Formula; Space group; Functional; Result
MnFe3Ge4; Cm; ML-DFT-r2SCAN; states at Fermi level 0.462 per eV per atom
F-43m CdS(110) on Fm-3m CaS(100); -; ML-r²SCAN+rVV10 with HSE06 band edges; conduction offset (film less substrate) -1.14 eV
ScP (scandium phosphide); P2/c; ML-DFT-r2SCAN; density 3.33 g/cm³
SrRhGa2; Pnma; ML-DFT-r2SCAN; permittivity at 633 nm (ε1) 1.4
Ti6TaZn; Fmmm; ML-DFT-r2SCAN; interband ε2 (1.25 eV) 35.8
LiSrIrS3; P2_1/m; ML-r²SCAN shifted to the HSE06 gap; birefringence at long wavelengths 0.35
SnV2Br6; C2/m; ML-r²SCAN+rVV10 shifted to the HSE06 gap; refractive index at long wavelengths 2.11
Sr7Ga3N2; Cmmm; ML-DFT-r2SCAN; permittivity at 633 nm (ε2) 10.1
Sr2Y2Bi2P; I4/mmm; ML-r²SCAN+rVV10; reflectance (450 nm) 38.9 %
Ca7As3C2; Cmmm; ML-r²SCAN+rVV10; reflectance (633 nm) 25.1 %
Sc2RuIr; P4/mmm; ML-DFT-r2SCAN; universal anisotropy index 0.163
Nb6HgTe3Br11; P2_1; ML-DFT-r2SCAN; formation energy with spin-orbit coupling -0.95 eV/atom